Estimates, from a fitted model

For each compound: ML-estimated Vickers hardness H_V [gigapascals]; ML-estimated Young's modulus [gigapascals]; ML-estimated bulk modulus B [GPa]; ML-estimated atomic volume [Å³]
Ta0.91W0.09C: 19.1 511 351 10.94
Cmcm SrYCuS3: 2.86 83 62 21.6
SrLaCuS3: 2.65 76 58 23.1
Ru₃B₄: 17.1 424 315 9.43
Fm-3m Ti₀.₆₆Ta₀.₃₄C: 32.4 515 274 10.63
FeCoP₆O₁₂: 6.1 77 52 13.26
Ni₁.₀₁Co₁.₉₉Fe₀.₀₆Pb₀.₀₁Pr₀.₀₁S₃.₉₂: 5.2 122 109 14.83
SrPrAgS₃: 2.25 76 56 23.9
Hf₃Si: 10.9 192 135 19.61
SiMo₂C₃: 14.9 376 270 10.66
Pmmn NRu3: 8.7 290 283 11.85
N₂Si₅: 13.8 186 107 14.61
P-3m1 In₀.₀₁₆Bi₂.₉₂Te₁.₀₁Pb₀.₀₀₄Se₁.₇₃S₀.₃₂: 0.91 46.2 42.2 30.4
Pt0.99Ni0.012Pd0.068Se2: 1.51 73 53 20.2
NaBi₁₃P₂Se₁₅: 0.99 41.3 41.8 28.3
P2₁/c NbTl₂AgS₄: 0.97 25.4 23.7 25.9
EuB₄: 19.9 253 142 10.93
Pt₀.₉₇Au₀.₀₃: 0.85 167 287 15.13
Ta₃Fe₄SiO₁₅: 10.4 187 191 11.28
CsBi₄: 0.71 31.2 30.1 36.7
PrSi₆: 7.9 123 91 19.73
MgTaW: 5.2 186 138 17.97
LaCo3C: 6.1 149 145 13.39
Pm-3m Co₆B: 6.3 233 209 10.30